# A fitted model's guesses for known or invented materials

Ag(001) on Ti-ended Ti<sub>5</sub>Si<sub>3</sub>(10−11) (Mn5Si3 structure)
functional: ML-r2SCAN+rVV10
remark: this method failed a lab check
work of separation: 2.49 J/m²

AlCOY (P6<sub>3</sub>mc, hexagonal)
functional: ML-r2SCAN
static permittivity: 17.4

glassy Sc<sub>0.67</sub>La<sub>0.33</sub>O<sub>x</sub>N<sub>y</sub> (N/(N+O) = 0.6)
functional: ML-r2SCAN with HSE06's shift
remark: a learned potential made the glass; this method failed a lab check
predicted Tauc gap: 2.87 eV

In<sub>0.5</sub>Ga<sub>0.5</sub>As<sub>0.9375</sub>Sb<sub>0.0625</sub>/Al<sub>x</sub>Ga<sub>1−x</sub>As (x = 0.5) (substrate: GaAs(001))
functional: ML-HSE06+SOC
remark: this method failed a lab check
hole barrier from the first layer into the second: 0.58 eV

K<sub>x</sub>Ag<sub>1−x</sub>NbO<sub>3</sub> (x = 0.5)/CaTiO<sub>3</sub> (substrate: AgTaO<sub>3</sub>(001))
functional: an ML model of a dielectric-dependent hybrid+SOC
remark: this method failed a lab check
electron barrier from the first layer into the second: 0.75 eV

B<sub>4</sub>CaMgO<sub>12</sub>Te<sub>2</sub>(11-24) surface (P-31c, trigonal)
functional: ML-r2SCAN
surface energy: 0.59 J/m2

glassy Y<sub>0.82</sub>Zr<sub>0.18</sub>O<sub>x</sub>N<sub>y</sub> (N/(N+O) = 0.11)
functional: ML-r2SCAN
remark: a learned potential made the glass
static dielectric constant: 20.3

VCd2 (P6/mmm), (10-11) surface
functional: ML-r2SCAN
work function: 4.12 eV

Mo<sub>3</sub>Pd (Pmmm, orthorhombic)
functional: ML-r2SCAN
energy of formation: 0.07 eV/atom

CaO<sub>6</sub>Ta<sub>2</sub> (Pbcn, orthorhombic), Ta self-interstitial
functional: ML-DD-RSH-CAM
remark: further charges may be stable
transition level above valence band (+1/0): 5.59 eV

La6Sb3As2P (C2/m), (101) surface
functional: ML-r2SCAN+rVV10
work function: 3.85 eV

Ca<sub>2</sub>LaZn<sub>2</sub> (Cmcm, orthorhombic)
functional: ML-r2SCAN
predicted band gap: 0.00 eV

Al<sub>5</sub>Fe<sub>2</sub>Mo<sub>2</sub>Re<sub>2</sub>V<sub>4</sub> (Fm-3m, cubic)
functional: ML-r2SCAN
plasma frequency: 2.27 eV

Si<sub>3</sub>N<sub>4</sub>(10-10) [P31c]/BaO(100) [Fm-3m]
functional: ML-r2SCAN+rVV10
remark: this method failed a lab check
work of separation: 2.31 J/m²

NS<sub>4</sub>Zr<sub>5</sub> (I4/m, tetragonal)
functional: ML-r2SCAN
bulk modulus: 142 GPa

HfSi(001) [Pnma]/BAs(110) [F-43m] Schottky contact
functional: ML-r2SCAN+rVV10 with HSE06 band edges
remark: this method failed a lab check
electron barrier: 1.32 eV